Predictions of a model fitted to DFT for materials that may not exist.

Within ML-HSE06 with spin–orbit coupling, AlSb/In0.25Al0.75As on InP(001) (remark: this method failed a lab check) is found to have a ΔE$_v$ (first layer relative to the second layer) of 0.79 eV. Within ML-HSE06 with spin–orbit coupling, Al0.8125Ga0.1875P/Al0.8125Ga0.1875As on GaAs(001) (remark: this method failed a lab check) is found to have a ΔE$_v$ (first layer relative to the second layer) of -0.34 eV. ZnSe/Zn0.6875Cd0.3125S0.3125Se0.6875 on Zn0.9375Cd0.0625S(110) was studied in ML-HSE06 with spin–orbit coupling (remark: this method failed a lab check), where its ΔE$_v$ (first layer relative to the second layer) equals 0.09 eV. the GaAs–SiGe (Ge content 96.875%) heterointerface grown on GaAs(001) was studied in ML-HSE06 with spin–orbit coupling (remark: this method failed a lab check), where its ΔE$_v$ (first layer relative to the second layer) equals -0.55 eV. Within ML-HSE06 with spin–orbit coupling, the ZnSe–InAsP (P content 93.75%) heterointerface grown on GaAs(001) (remark: this method failed a lab check) is found to have a ΔE$_v$ (first layer relative to the second layer) of -0.62 eV. the Al$_{0.5625}$Ga$_{0.4375}$As$_{0.3125}$Sb$_{0.6875}$–AlGaSb (Al content 87.5%) heterointerface grown on GaSb(110) was studied in ML-HSE06 with spin–orbit coupling (remark: this method failed a lab check), where its ΔE$_v$ (first layer relative to the second layer) equals 0.02 eV. In0.375Ga0.625As0.375Sb0.625/Hg0.375Zn0.1875Cd0.3125Mg0.125Se on GaSb(001) was studied in ML-HSE06 with spin–orbit coupling (remark: this method failed a lab check), where its ΔE$_v$ (first layer relative to the second layer) equals 0.99 eV. Within ML-HSE06 with spin–orbit coupling, the In$_{0.0625}$Ga$_{0.9375}$As$_{0.625}$P$_{0.375}$–AlGaAs (Al content 43.75%) heterointerface grown on GaAs(001) (remark: this method failed a lab check) is found to have a ΔE$_v$ (first layer relative to the second layer) of 0.13 eV. Within ML-HSE06 with spin–orbit coupling, the SiGe (Ge content 93.75%)–SiGe (Ge content 34.375%) heterointerface grown on Ge(001) (remark: this method failed a lab check) is found to have a ΔE$_v$ (first layer relative to the second layer) of 0.32 eV. Within ML-HSE06 with spin–orbit coupling, the AlGaN (Al content 31.25%)–InAlN (In content 31.25%) heterointerface grown on GaN(0001) (remark: this method failed a lab check) is found to have a ΔE$_v$ (first layer relative to the second layer) of -0.21 eV. Within ML-HSE06 with spin–orbit coupling, the In$_{0.5}$Ga$_{0.5}$As$_{0.6875}$Sb$_{0.3125}$–GaAsSb (Sb content 43.75%) heterointerface grown on InP(001) (remark: this method failed a lab check) is found to have a ΔE$_v$ (first layer relative to the second layer) of 0.04 eV. Within ML-HSE06 with spin–orbit coupling, the CdMgS (Cd content 12.5%)–GaAsSb (Sb content 37.5%) heterointerface grown on Ge(110) (remark: this method failed a lab check) is found to have a ΔE$_v$ (first layer relative to the second layer) of -2.49 eV. Within ML-HSE06 with spin–orbit coupling, GaAs0.0625Sb0.9375/InAs0.3125P0.6875 on GaSb(001) (remark: this method failed a lab check) is found to have a ΔE$_v$ (first layer relative to the second layer) of 0.69 eV. Within ML-HSE06 with spin–orbit coupling, the InGaP (In content 37.5%)–In$_{0.0625}$Al$_{0.875}$Ga$_{0.0625}$As$_{0.8125}$Sb$_{0.1875}$ heterointerface grown on In$_{0.5}$Al$_{0.5}$As(001) (remark: this method failed a lab check) is found to have a ΔE$_v$ (first layer relative to the second layer) of -0.02 eV. Within ML-HSE06 with spin–orbit coupling, the ZnCdTe (Zn content 87.5%)–HgMgSe (Hg content 6.25%) heterointerface grown on In$_{0.125}$Ga$_{0.875}$Sb(110) (remark: this method failed a lab check) is found to have a ΔE$_v$ (first layer relative to the second layer) of 1.45 eV. Within ML-HSE06 with spin–orbit coupling, the GaAsSb (Sb content 6.25%)–In$_{0.0625}$Al$_{0.3125}$Ga$_{0.625}$As heterointerface grown on GaSb(001) (remark: this method failed a lab check) is found to have a ΔE$_v$ (first layer relative to the second layer) of 0.21 eV. the InGaAs (In content 81.25%)–GaAs heterointerface grown on GaP(110) was studied in ML-HSE06 with spin–orbit coupling (remark: this method failed a lab check), where its ΔE$_v$ (first layer relative to the second layer) equals 0.35 eV. Within ML-HSE06 with spin–orbit coupling, Cd0.625Mg0.375S0.5Se0.5/CdSe0.5Te0.5 on CdTe(001) (remark: this method failed a lab check) is found to have a ΔE$_v$ (first layer relative to the second layer) of -0.58 eV. Within ML-HSE06 with spin–orbit coupling, the InGaSb (In content 43.75%)–Hg$_{0.375}$Mg$_{0.625}$S$_{0.0625}$Te$_{0.9375}$ heterointerface grown on InSb(110) (remark: this method failed a lab check) is found to have a ΔE$_v$ (first layer relative to the second layer) of 0.94 eV. In0.375Ga0.625As0.75P0.25/InP on InP(001) was studied in ML-HSE06 with spin–orbit coupling (remark: this method failed a lab check), where its ΔE$_v$ (first layer relative to the second layer) equals 0.44 eV. the In$_{0.4375}$Al$_{0.1875}$Ga$_{0.375}$As$_{0.25}$P$_{0.75}$–Al$_{0.25}$Ga$_{0.75}$As$_{0.8125}$Sb$_{0.1875}$ heterointerface grown on GaAs(001) was studied in ML-HSE06 with spin–orbit coupling (remark: this method failed a lab check), where its ΔE$_v$ (first layer relative to the second layer) equals -0.59 eV. Within ML-HSE06 with spin–orbit coupling, the SiGe (Ge content 46.875%)–SiGe (Ge content 56.25%) heterointerface grown on Si$_{0.96875}$Ge$_{0.03125}$(001) (remark: this method failed a lab check) is found to have a ΔE$_v$ (first layer relative to the second layer) of -0.10 eV. the AlAsSb (Sb content 68.75%)–AlGaSb (Al content 56.25%) heterointerface grown on GaSb(001) was studied in ML-HSE06 with spin–orbit coupling (remark: this method failed a lab check), where its ΔE$_v$ (first layer relative to the second layer) equals -0.31 eV. the Zn$_{0.4375}$Cd$_{0.5}$Mg$_{0.0625}$S$_{0.125}$Te$_{0.875}$–InAlAs (In content 81.25%) heterointerface grown on InAs$_{0.625}$P$_{0.375}$(001) was studied in ML-HSE06 with spin–orbit coupling (remark: this method failed a lab check), where its ΔE$_v$ (first layer relative to the second layer) equals 0.06 eV. the InGaAs (In content 68.75%)–Al$_{0.6875}$Ga$_{0.3125}$As$_{0.25}$Sb$_{0.75}$ heterointerface grown on Al$_{0.1875}$Ga$_{0.8125}$Sb(110) was studied in ML-HSE06 with spin–orbit coupling (remark: this method failed a lab check), where its ΔE$_v$ (first layer relative to the second layer) equals -0.16 eV. Within ML-HSE06 with spin–orbit coupling, In0.6875Al0.3125As0.875P0.125/In0.25Al0.75Sb on GaP0.375Sb0.625(001) (remark: this method failed a lab check) is found to have a ΔE$_v$ (first layer relative to the second layer) of -0.85 eV. the In$_{0.75}$Ga$_{0.25}$As$_{0.8125}$Sb$_{0.1875}$–In$_{0.375}$Al$_{0.625}$As$_{0.25}$Sb$_{0.75}$ heterointerface grown on GaAs(001) was studied in ML-HSE06 with spin–orbit coupling (remark: this method failed a lab check), where its ΔE$_v$ (first layer relative to the second layer) equals -0.25 eV. the GeSn (Sn content 9.375%)–SnGe (Ge content 71.875%) heterointerface grown on Si$_{0.5}$Ge$_{0.5}$(001) was studied in ML-HSE06 with spin–orbit coupling (remark: this method failed a lab check), where its ΔE$_v$ (first layer relative to the second layer) equals -0.04 eV. the Zn$_{0.0625}$Mg$_{0.9375}$S$_{0.0625}$Se$_{0.9375}$–InP heterointerface grown on InP(001) was studied in ML-HSE06 with spin–orbit coupling (remark: this method failed a lab check), where its ΔE$_v$ (first layer relative to the second layer) equals -1.28 eV. Within ML-HSE06 with spin–orbit coupling, In0.4375Al0.5625As0.875P0.125/Zn0.125Cd0.5625Mg0.3125S0.5Se0.5 on AlSb(110) (remark: this method failed a lab check) is found to have a ΔE$_v$ (first layer relative to the second layer) of 1.05 eV. the InAs–In$_{0.625}$Al$_{0.125}$Ga$_{0.25}$As heterointerface grown on InP(001) was studied in ML-HSE06 with spin–orbit coupling (remark: this method failed a lab check), where its ΔE$_v$ (first layer relative to the second layer) equals 0.19 eV. Within ML-HSE06 with spin–orbit coupling, the In$_{0.3125}$Ga$_{0.6875}$As$_{0.125}$Sb$_{0.875}$–AlSb heterointerface grown on InAs(001) (remark: this method failed a lab check) is found to have a ΔE$_v$ (first layer relative to the second layer) of 0.46 eV.